Crystal  Symmetry  System  Method  Result
rhombohedral IrAuO2(0001)  R-3m  -  an ML model of the study of adsorption in HSE06 (starting from r2SCAN's structures)  CO adsorption energy (HSE06) -1.84 eV
rhombohedral Nb3HfC4(0001)  R-3m  -  ML-RPBE  hydrogen adsorption energy calculated with the RPBE functional -0.83 eV
rhombohedral GaCrV6(11-20)  R-3m  -  ML-RPBE  H2O adsorption energy (RPBE) -0.67 eV
bcc W(110)  -  -  ML-RPBE  hydrogen adsorption energy calculated with the RPBE functional -0.60 eV
orthorhombic Al6CuMn5(100)  Cmmm  -  an ML model of the study of adsorption in HSE06+D4 (starting from r2SCAN's structures)  HSE06-D4 adsorption energy of CO -1.62 eV
ErW2Al4  I4/mmm  (110) surface  ML-RPBE  carbon adsorption energy calculated with the RPBE functional 1.39 eV
hexagonal PdPtAs(10-10)  P63/mmc  -  an ML model of the study of adsorption in HSE06+D4 (starting from r2SCAN's structures)  oxygen adsorption energy E_ads at the HSE06-D4 level 1.78 eV
tetragonal V3Hf(110)  P4/nmm  -  ML-RPBE  hydrogen adsorption energy calculated with the RPBE functional -0.89 eV